Surrogate-model predictions for known or invented materials.

amorphous Hf0.28Ta0.12Se0.6 by ML-r²SCAN with HSE06's shift (remark: a learned potential made the glass; this method failed a lab check) → estimated Tauc band gap 2.31 eV
Li8TiV14O36 (P2/m, no. 10), neutral O vacancy (Vac(O)), O-rich limit by ML-r2SCAN → ΔEf 3.16 eV
C14H10FN3O (P-1, no. 2) by ML-r2SCAN → total (electronic + ionic) dielectric constant 4.06
Ir (111) contact to monolayer α-In2Se3 (tetrahedral In down) by ML-r²SCAN+rVV10 with HSE06 band edges (remark: this method failed a lab check) → φBn 0.58 eV
Sc5Cu2Te2 (Cmce, no. 64), Cu_Te + Te_Cu antisite pair, charge: 0 by ML-r2SCAN → formation energy of a pair of neighbouring anti-site defects 1.48 eV
Fe0.81B0.09P0.1 glass by ML-r2SCAN (remark: a learned potential made the glass) → energy of formation from the elements -0.02 eV atom⁻¹
Ta0.6La0.4O2.1 gate dielectric on GaN by ML-r²SCAN with hybrid band edges (remark: a learned potential made the glass; this method failed a lab check) → conduction band offset (Ta0.6La0.4O2.1 relative to GaN) 1.69 eV
AgCuP2O6 (C2/c, no. 15), calculated at 300 K by ML-r2SCAN → isotope-pure lattice thermal conductivity (LTC) 1.15 W/mK
amorphous SiO2/HfO2 with an oxide layer of Ge, at 10.9×10¹⁴ cations/cm² by ML-r2SCAN (remark: a learned potential made the glass; this method failed a lab check; the HfO2 is largely crystalline) → gate threshold voltage shift -0.060 V
RhGa/diamond (001) interface by ML-r2SCAN → interface energy E_int 4.22 J m⁻²
cobalt distannide (Fddd, no. 70), Co_Sn + Sn_Co antisite pair, charge: 0 by ML-r2SCAN → formation energy of a pair of neighbouring anti-site defects 2.37 eV
TlErS2 (0001) with a SrF2 (111) overlayer, coincidence cell 2 by ML-r²SCAN+rVV10 with HSE06 band edges (remark: 4f levels left out) → valence-band edge of SrF2 above that of TlErS2 -5.38 eV
Sc2Pd3Sn2 (R3m, no. 160), Pd diffusing interstitially, path: the easiest by ML-r²SCAN on a learned potential's paths → migration energy barrier 0.72 eV
Mo2Ge3 (P-4c2, no. 116) by ML-PBEsol → bulk elastic modulus 188 GPa
TiTa3C4 (I4/mmm), Ti and C on each other's sites, charge: 0 by ML-r2SCAN → formation energy of a pair of neighbouring anti-site defects 10.03 eV
La6CoIrSn2 (131) (C2/m, no. 12) by ML-r2SCAN → ΔE_O* (r2SCAN) -2.88 eV
TaCu63 (Fm-3m, no. 225) by ML-r2SCAN → shear modulus 55 GPa
Pa4Ta9Al12W3N32 (P63/mmc), (0001) surface by ML-r2SCAN → WF 4.43 eV
crystalline Sc3AuC4/ZrO2 interface, with 7 interfacial O atoms per nm² by ML-r2SCAN (remark: a learned potential made the glass) → work of separation W_sep without relaxation 3.48 J m⁻²
K6Rb19Cu5Ge6As4 (Ima2, no. 46) by ML-r²SCAN+rVV10 → hole effective mass mp* 3.5 m₀
K0.5Ag0.5TaO3/LaScO3 on SrTiO3(001) by an ML model of a dielectric-dependent hybrid + spin-orbit coupling (remark: this method failed a lab check) → valence-band edge of K0.5Ag0.5TaO3 above that of LaScO3 0.21 eV
amorphous Ge0.63Ti0.29Mg0.08O1.92 by ML-r2SCAN (remark: a learned potential made the glass) → estimated bandgap with tail states 3.32 eV
U7Mn10V4C16 (P4/nmm, no. 129) by ML-r2SCAN → ħω_p 1.42 eV
K5Zr2InSe8 (P-1, no. 2), Se antisite on the In site (Se(In)) by ML-r²SCAN with HSE06 band edges (remark: further charges may be stable) → E(0/-) - E_VBM 0.99 eV